Approximate values from a learned model for real and hypothetical materials

| Formula | Symmetry | Method | Longitudinal wave speed c<sub>L</sub> [km/s] |
|---|---|---|---|
| Pd<sub>2</sub>PtSc<sub>3</sub> | P-3m1 | ML-r²SCAN | 4.70 |
| AlLa<sub>2</sub>Pt | P-6m2 | ML-r²SCAN | 3.24 |
| AuBaSn<sub>3</sub>V<sub>4</sub> | P-1 | ML-r²SCAN | 3.80 |
| Rh<sub>4</sub>Zn<sub>3</sub>Zr | I4mm | ML-r²SCAN | 5.36 |
| Sr4In4Ge3PPd8 | P2/m | ML-r²SCAN | 3.95 |
| In<sub>2</sub>Rh<sub>7</sub>Sc<sub>3</sub>Sr<sub>3</sub>Zr<sub>4</sub> | I-4m2 | ML-r²SCAN | 4.29 |
| Ca4PdPt2Ag | R-3m | ML-r²SCAN | 3.71 |
| SiTeV<sub>2</sub> | P2<sub>1</sub>/m | ML-r²SCAN | 4.96 |
| Zr3HfCo8 | R3m | ML-r²SCAN | 5.47 |
| BiSc<sub>3</sub>Se | Cmcm | ML-r2SCAN+rVV10 | 4.55 |
| Zr4Fe3Pd | Pmmm | ML-r²SCAN | 4.70 |
| AgPdZnSnTe4 | I-4 | ML-r2SCAN+rVV10 | 3.30 |
| Al<sub>15</sub>Ir<sub>5</sub>NiPd<sub>3</sub>Ti<sub>8</sub> | Pnma | ML-r²SCAN | 6.03 |
| InFe2Sn9 | P4/mmm | ML-r²SCAN | 3.37 |
| HgSnZn<sub>2</sub> | P6<sub>3</sub>/mmc | ML-r²SCAN | 2.90 |
| Au<sub>4</sub>B<sub>2</sub>La<sub>2</sub>Ru<sub>3</sub>Yb | R-3m | ML-r²SCAN | 3.97 |
| Ba2Co3As6Ir3Pd | R3m | ML-r²SCAN | 4.21 |
| CoCrDyO<sub>6</sub> | P-31c | ML-r2SCAN+U | 6.62 |
| ZrMg2Zn3 | P6/mmm | ML-r²SCAN | 5.33 |
| Mg3PdZn | C2/m | ML-r²SCAN | 4.83 |
| AlCa<sub>3</sub>Si<sub>3</sub> | C2/m | ML-r²SCAN | 6.67 |
| Ag<sub>3</sub>F<sub>7</sub>Rh | Cm | ML-r²SCAN | 3.26 |
| Al<sub>4</sub>Au<sub>3</sub>Ca<sub>2</sub>Sn | P-4m2 | ML-r²SCAN | 4.10 |
| La3Pt7Ag4 | C2/m | ML-r²SCAN | 3.69 |